# Values estimated by a neural network for known or invented materials (not first-principles results)

ML-r²SCAN+D3 gives glassy AsS (atomic ratio As:S = 56:44) (remark: a learned potential made the glass) a ΔE_form of 0.0 eV/atom. ML-r²SCAN+rVV10 predicts that monolayer PtTe2 contacted by CuZn(110) has an energy per unit area to separate the interface into unrelaxed slabs of 1.0 J/m^2. ML-r²SCAN+rVV10 predicts that ordered SnTe0.25S0.75 (space group Pmn2_1, No. 31) has a G of 16 GPa. ML-r²SCAN+rVV10 gives the InSiSe3 homobilayer (remark: this method failed a lab check) a work of separation of 0.25 J/m^2. ML-r²SCAN+rVV10 predicts that glassy Ca–La–Hf–O–N (24.9 at.% Ca, 12 at.% La, 11 at.% Hf, 26.6 at.% O and 25.5 at.% N) (remark: a learned potential made the glass) has a per-atom formation energy of -2.3 eV/atom. ML-PBEsol+U predicts that Cr2In2O7 (space group C2/c, No. 15) has an ε(0) of 22. ML-r²SCAN+rVV10 gives the Cs2NdIO6 (331) surface (space group Fm-3m, No. 225) (from the bulk band edges) (remark: 4f levels left out) an E_vac − E_VBM of 5.1 eV. ML-r²SCAN+rVV10 gives the Cs2SiSe4 (001) surface (space group C2/m, No. 12) a surface energy of 0.2 J/m^2. ML-r²SCAN with HSE06's shift gives amorphous Ni55Hf45 oxide (remark: a learned potential made the glass; this method failed a lab check) an estimated band gap energy by the Tauc method of 4.6 eV. ML-r²SCAN+U gives BaAc2F7 (space group P21/c) a hole effective mass of 6 m_e. ML-r2SCAN meta-GGA predicts that ordered Sn0.5Ge0.5F2 (space group Aem2, No. 39) has a hole effective mass of 2.5 m_e. ML-r2SCAN meta-GGA predicts that a-HfO2 with a RuMg overlayer (remark: a learned potential made the glass) has a work per unit area to separate the interface without relaxation of 2.2 J/m^2. ML-r2SCAN meta-GGA predicts that Ba2Mg2P2O (space group C2/m) (at 300 K) has a lattice thermal conductivity κl in the absence of isotopic disorder of 3 W m⁻¹ K⁻¹. ML-r²SCAN+rVV10 gives In3As2P (space group P3m1, No. 156) (remark: without LO-TO splitting) a highest Γ-point phonon frequency of 308 cm^-1. ML-r²SCAN+rVV10 with HSE06 band edges gives a W2C(010) (Pbcn) contact to LaAlO3(110) (Pm-3m) (remark: this method failed a lab check) an n-SBH of 0.8 eV. an ML model of a dielectric-dependent hybrid + spin-orbit coupling gives the CaSn0.75Ge0.25O3/Ca0.5Pb0.5Hf0.5Ti0.5O3 heterojunction, coherently strained to (001)-oriented SrTiO3 (remark: this method failed a lab check) a VBO (CaSn0.75Ge0.25O3 relative to Ca0.5Pb0.5Hf0.5Ti0.5O3) of -1.9 eV. ML-r2SCAN meta-GGA predicts that GdSi2/Cd2SeTe(110) has an interface energy per unit area of -0.6 J/m^2. ML-r²SCAN+rVV10 gives the Rh(001)–LaB6(111) (calcium hexaboride structure) interface (remark: this method failed a lab check) a work of separation of 3.7 J/m^2. ML-r²SCAN with HSE06 band edges predicts that a bismuth antisite on the iron site in Na3AlFeBi25O42 (space group P1, No. 1) (growth conditions giving the lowest defect formation energy) (remark: further charges may be stable) has an E_form (EF at midgap) of 0.7 eV. ML-r2SCAN meta-GGA gives ScAl2B6 (space group P6/mmm, No. 191) a G of 148 GPa. ML-HSE06 + spin-orbit coupling gives the InAlN (In fraction 0.1875)/GaN heterojunction, coherently strained to (0001)-oriented In0.3125Al0.6875N (remark: this method failed a lab check) a VBO (In0.1875Al0.8125N relative to GaN) of -0.3 eV. ML-r²SCANh gives Ba3Ca21Te8O48 (space group P-1, No. 2) an ε(0) of 14. ML-r²SCAN+U+rVV10 predicts that MnYbO(AsO4) (space group Pnma, No. 62) has a formation enthalpy of -2.3 eV/atom. ML-r2SCAN meta-GGA predicts that Sr2Mg2B2SO10 (space group Cmce, No. 64) (remark: without LO-TO splitting) has a highest Γ-point phonon frequency of 1421 cm^-1.